ML estimates for materials that may not exist (not simulated directly).

ML-r2SCAN run on Ir3AlC2 (P63/mmc, #194), aluminum–iridium anti-site defect pair, charge: 0 finished: formation energy of a pair of neighbouring anti-site defects = 1.91 eV
ML-r2SCAN run on Hf3ON3 (I-43m, #217), hafnium–nitrogen anti-site defect pair, charge: 0 finished: formation energy of a pair of neighbouring anti-site defects = 9.79 eV
ML-r2SCAN run on MnAlB (Cmcm, #63), aluminum–manganese anti-site defect pair, charge: 0 finished: formation energy of a pair of neighbouring anti-site defects = 1.64 eV
ML-r2SCAN run on Sr2Au3Hg (Cm), Au and Hg on each other's sites, charge: 0 finished: formation energy of a pair of neighbouring anti-site defects = 0.09 eV
ML-r2SCAN run on Sr2Zn2SO3 (P21/c, #14), sulfur–oxygen anti-site defect pair, charge: 0 finished: formation energy of a pair of neighbouring anti-site defects = 2.87 eV
ML-r2SCAN run on Ba4In2Al (I41/amd, #141), indium–barium anti-site defect pair, charge: 0 finished: formation energy of a pair of neighbouring anti-site defects = 1.49 eV
ML-r2SCAN run on RuB (Pm-3m, #221), ruthenium–boron anti-site defect pair, charge: 0 finished: formation energy of a pair of neighbouring anti-site defects = 4.81 eV
ML-r2SCAN run on RuCo6Al5 (P-43m, #215), aluminum–ruthenium anti-site defect pair, charge: 0 finished: formation energy of a pair of neighbouring anti-site defects = 0.73 eV
ML-r2SCAN run on Ti3GeC2 MAX phase, germanium–titanium anti-site defect pair, charge: 0 finished: formation energy of a pair of neighbouring anti-site defects = 4.88 eV
ML-r2SCAN run on Ca6Mg2Sc3B3Pd3 (Pm), Pd and B on each other's sites, charge: 0 finished: formation energy of a pair of neighbouring anti-site defects = 0.80 eV
ML-r2SCAN run on NdNiSn (Pnma, #62), tin–nickel anti-site defect pair, charge: 0 finished: formation energy of a pair of neighbouring anti-site defects = 1.71 eV
ML-r2SCAN run on Zr3C (P42/n, #86), carbon–zirconium anti-site defect pair, charge: 0 finished: formation energy of a pair of neighbouring anti-site defects = 8.02 eV